Estimates, from a fitted model

Columns: ML-estimated bulk modulus [GPa]; ML-estimated volume per atom [Å³]
MgN2 = 90, 11.36
NNa = 32, 14.57
HgIn2O4 = 150, 13.67
Ti2GaCl (P63/mmc) = 90, 17.10
NaYSe2S6 = 26, 24.0
SrTiGe3O9 (P-6c2) = 100, 13.56
EuCu0.3B0.48Pd2.7 = 130, 16.29
CaFFeSb = 65, 18.57